Surrogate-model predictions for materials that may not exist.

compound; symmetry; system; method; remark; result
melt-quenched amorphous Nb0.91Pb0.09O2.365; -; -; ML-r2SCAN with HSE06's shift; "a learned potential made the glass; this method failed a lab check"; predicted optical gap E_opt from Tauc extrapolation 4.07 eV
a-La2O3 on an InGaAs2 substrate; -; -; ML-r2SCAN with hybrid band edges, after melting in r2SCAN; this method failed a lab check; conduction-edge offset (barrier for electrons) 2.70 eV
a-SiO2/a-HfO2 (oxide layer: 75% Mo + 25% Zr); -; -; ML-r2SCAN; "a learned potential made the glass; this method failed a lab check; the HfO2 is largely crystalline"; threshold-voltage change (ΔVTH) -0.212 V
In0.375Ga0.625As0.8125Sb0.1875/Zn0.875Cd0.125S0.0625Se0.9375 on AlAs0.75P0.25(001); -; -; ML-HSE06+SOC; this method failed a lab check; conduction band step from In0.375Ga0.625As0.8125Sb0.1875 to Zn0.875Cd0.125S0.0625Se0.9375 0.27 eV
Au3BaRb; Cmcm; (130) surface; ML-r2SCAN; -; vacuum work function 2.55 eV
PaSc2Tl3S6; C2/m; -; ML-r2SCAN+rVV10; -; K0 55 GPa
C2/c BiO2(111) on R-3m RbTmS2(0001); -; -; ML-r2SCAN+rVV10; this method failed a lab check; work per unit area to separate the interface into two free surfaces 0.74 J m-2
melt-quenched amorphous As12Ge4S55Si29; -; -; ML-r2SCAN+rVV10; a learned potential made the glass; material density 2.31 g cm⁻³